Surrogate-model predictions

α-Al2O3, nearest-neighbour configuration of a single O vacancy and one Sc atom in place of a host Al atom by surrogate HSE06 → pair binding energy at total charge -1 1.58 eV
Hf0.5Zr0.5O2 in hafnia's polar orthorhombic form, with Hf and Zr in alternate (001) planes, carbon in place of one hafnium atom next to sodium at a zirconium site by surrogate HSE06 → binding energy at E_F = mid-gap 1.03 eV
B1 MgO, nearest-neighbour configuration of an extra Mn atom between lattice sites and a single K atom replacing Mg by estimated HSE06 → binding energy (Fermi level at the valence band's top) 0.78 eV
zinc-blende InP [F-43m], Ga on P's site next to Ge on In's site by ML-estimated HSE06 → binding energy in the neutral charge state 1.41 eV
4H-SiC, complex of a Te_Si substitution and a V_Si vacancy by ML-estimated HSE06 → binding energy in the neutral charge state 3.52 eV
cubic Sc2O3, Sb on Sc's site next to Ti on Sc's site by ML-predicted HSE06 → binding energy of the complex formed via Sb_Sc(-2) + Ti_Sc(-1) → Sb_Sc–Ti_Sc(-3) -0.01 eV
HfO2 [Pca21], Cu interstitial beside interstitial Be by ML-estimated HSE06 → binding energy (positive if they attract) (Be_i(0) + Cu_i(-1) → Be_i–Cu_i(-1)) 0.7 eV
hexagonal La2O3, single La vacancy next to one Cu atom in place of a host La atom by ML-HSE06 → binding energy (positive if they attract) (Cu_La(-1) + v_La(-3) → Cu_La–v_La(-4)) 0.16 eV
zinc-blende GaP, In_Ga-Mg_Ga pair by surrogate HSE06 → binding energy (Fermi level at mid-gap) 0 eV
wurtzite GaN, cadmium atom occupying a gallium site paired with zinc replacing a gallium atom by estimated HSE06 → binding energy associated with Cd_Ga(+1) + Zn_Ga(0) → Cd_Ga–Zn_Ga(+1) 0.43 eV
β-Ga2O3, Ge on Ga's site next to Se on O's site by ML-predicted HSE06 → binding energy (positive if they attract) (Ge_Ga(+1) + Se_O(+2) → Ge_Ga–Se_O(+3)) -0.97 eV
hafnon, HfSiO4, one Be atom in place of a host Hf atom and In occupying one Si site on neighbouring sites by estimated HSE06 → pair binding energy (Be_Hf(-1) + In_Si(-1) → Be_Hf–In_Si(-2)) 0.83 eV
bixbyite In2O3 [Ia-3], N_O-Ni_In pair by surrogate HSE06 → binding energy (positive if they attract) (Fermi level at the conduction band's bottom) -0.33 eV
rutile SnO2, La on the Sn site next to Ta at a Sn site by estimated HSE06 → binding energy evaluated at the valence band's top 0.08 eV
germanium, In on Ge's site next to Te on Ge's site by ML-predicted HSE06 → binding energy (positive if they attract) (Fermi level at the conduction band's bottom) 0.89 eV
crystalline InGaZnO4, with Ga and Zn ordered in rows, nearest-neighbour pair of one Mn atom in an interstitial position and the Be_Ga substitutional defect by surrogate HSE06 → energy gain upon Be_Ga(-1) + Mn_i(+2) → Be_Ga–Mn_i(+1) 1.66 eV
zinc-blende GaAs, Sr substituting for Ga next to Sn on the Ga sublattice by ML-predicted HSE06 → reaction energy gain for Sn_Ga(+1) + Sr_Ga(-1) → Sn_Ga–Sr_Ga(0) 0.27 eV
zinc-blende ZnTe, Hf_Zn substitution next to a H_i interstitial by estimated HSE06 → binding energy (Fermi level at the conduction band's bottom) 0.41 eV
alpha-quartz SiO2 [P3221], nearest-neighbor pair of a S_O substitution and phosphorus at a silicon site by ML-predicted HSE06 → binding energy with the Fermi level at mid-gap 0.24 eV
cubic diamond (C), Fe interstitial beside Ga replacing a C atom by surrogate HSE06 → binding energy of the complex formed via Ga_C(-1) + Fe_i(+1) → Ga_C–Fe_i(0) 1.66 eV
α-quartz GeO2 [P3121], 1NN complex of one C atom in place of a host O atom with a single N atom replacing O by surrogate HSE06 → binding energy with the Fermi level at the conduction band's bottom -0.6 eV
silicon, Bi_Si-Pd_Si complex by surrogate HSE06 → neutral-state association energy 0.82 eV
B4 ZnO, Ag_Zn-Cl_i complex by estimated HSE06 → reaction energy gain for Ag_Zn(0) + Cl_i(+1) → Ag_Zn–Cl_i(+1) 0.49 eV
anatase TiO2, Cl interstitial next to an extra, interstitial Cu atom by estimated HSE06 → energy gain upon Cl_i(+1) + Cu_i(+3) → Cl_i–Cu_i(+4) 0.05 eV